| crystal | functional | remark | n-type SBH [eV] |
|---|---|---|---|
| ML phosphorene/Y(0001) interface | ML-r2SCAN+rVV10 with HSE06 band edges | this method failed a lab check | 0.70 |
| monolayer PdS2 on Ni(100) | ML-r2SCAN+rVV10 with HSE06 band edges | this method failed a lab check | 0.80 |
| ML MoSSe (S side down)/Ca₂N interface | ML-r2SCAN+rVV10 with HSE06 band edges | this method failed a lab check | 0.42 |
| ML ZrSe₂/AuIn₂(111) interface | ML-r2SCAN+rVV10 with HSE06 band edges | this method failed a lab check | 0.24 |
| ML MoSe₂/ZrN(100) interface | ML-r2SCAN+rVV10 with HSE06 band edges | this method failed a lab check | 0.33 |
| ML arsenene/HfTe₂ interface | ML-r2SCAN+rVV10 with HSE06 band edges | this method failed a lab check | 1.27 |
| ML PdSe₂/Al(111) interface | ML-r2SCAN+rVV10 with HSE06 band edges | this method failed a lab check | 0.93 |
| monolayer MoSSe (S side down) on HfN(100) | ML-r2SCAN+rVV10 with HSE06 band edges | this method failed a lab check | 0.36 |